In place of calculations or measurements, all entries below give a machine-learned model's estimate of what the named method would yield. Some random noise has been added.

Going by ML-estimated HSE06, the pair binding energy (> 0 is attractive) for neutral pair from neutral constituents for Mg on Ge's site next to interstitial Pd in diamond-cubic Ge (Fd-3m) should be 1.5 eV.
The binding energy (positive if they attract) (between neutral defects) that ML-estimated HSE06 assigns to the hydrogen–manganese complex (H_i–Mn_i) in zinc-blende SiGe (modeled as an ordered alloy) is 1.9 eV.
Density functional theory with ML-estimated HSE06 puts the complex binding energy (neutral pair from neutral constituents, > 0 is attractive) for O substituting for Ge adjacent to As substituting for Ge in zinc-blende Si0.5Ge0.5 (ordered alloy) at 0.37 eV.
Checked the ML-estimated HSE06 pairing energy (neutral defects, > 0 is attractive) for the (In_Ge–Co_Si) defect complex in zincblende SiGe (F-43m, #216, alloy with ordered site occupancy) and got 0.3 eV.
We report the ML-estimated HSE06 trap binding energy (last interstitial only, all species neutral, positive if trapped) for the Cu_i defect bound to a vacant site bordered by four Si in substitutional positions in diamond-cubic germanium (Fd-3m) as about 3.8 eV.
